# Approximate values from a learned model for real and hypothetical materials

* CrLu$_{2}$Se$_{4}$ (I$\bar{4}$2d): ML-r²SCAN+rVV10 plasma energy ħω_p 1.09 eV
* La$_{2}$O$_{3}$-Ta$_{2}$O$_{5}$-SiO$_{2}$-MgO glass (29.9 mol% La$_{2}$O$_{3}$, 19.4 mol% Ta$_{2}$O$_{5}$ and 14.9 mol% MgO, balance SiO$_{2}$): ML-r²SCAN+rVV10 (remark: a learned potential made the glass) density 5.88 g cm⁻³
* Y$_{2}$O$_{3}$-Ta$_{2}$O$_{5}$ glass (26 mol% Ta$_{2}$O$_{5}$, balance Y$_{2}$O$_{3}$): ML-r²SCAN+rVV10 (remark: a learned potential made the glass) energy of formation ΔE$_{f}$ -3.66 eV/atom
* cubic ScAl$_{3}$(100)/cubic LiCl(100) stack: ML-r²SCAN+rVV10 (remark: this method failed a lab check) ideal work of separation 0.40 J/m2